ML estimates for real and hypothetical materials (not simulated directly):

Ac2Ba6O in #14
functional: ML-DFT (r2SCAN)
plasma frequency ωp: 1.02 eV

Au3MnY2 in #149
functional: ML-DFT (r2SCAN)
plasma frequency ωp: 3.00 eV

La9Pt3S8Ta3 in #164
functional: ML-r2SCAN+rVV10
plasma frequency ωp: 2.21 eV

CoSi5V4 in #123
functional: ML-DFT (r2SCAN)
plasma frequency ωp: 3.44 eV

AlB2Fe5Zr2 in #127
functional: ML-DFT (r2SCAN)
plasma frequency ωp: 2.41 eV

MnRu5Sc6 in #71
functional: ML-DFT (r2SCAN)
plasma frequency ωp: 4.20 eV

La5Ni2Sb in I4/mcm
functional: ML-DFT (r2SCAN)
plasma frequency ωp: 2.09 eV

Sc3Se5Ge in C2/m
functional: ML-DFT (r2SCAN)
plasma frequency ωp: 1.84 eV

Sr8AgIn2 in P4mm
functional: ML-DFT (r2SCAN)
plasma frequency ωp: 1.86 eV

In2BiTe9Rh6 in P-6m2
functional: ML-DFT (r2SCAN)
plasma frequency ωp: 2.40 eV

CeFeGe3 in #107
functional: ML-DFT (r2SCAN)
plasma frequency ωp: 2.43 eV

CuFe13Ga10Rh2 in #123
functional: ML-DFT (r2SCAN)
plasma frequency ωp: 3.84 eV

Eu3Pt5Sc3Sr3Te6 in #166
functional: ML-r2SCAN+rVV10
plasma frequency ωp: 0.86 eV

Ni2Rh2Ru in #164
functional: ML-DFT (r2SCAN)
plasma frequency ωp: 6.18 eV

NbPt6Rh2 in #136
functional: ML-DFT (r2SCAN)
plasma frequency ωp: 4.43 eV

Sc4Al3In8Ga3 in P2/c
functional: ML-DFT (r2SCAN)
plasma frequency ωp: 4.03 eV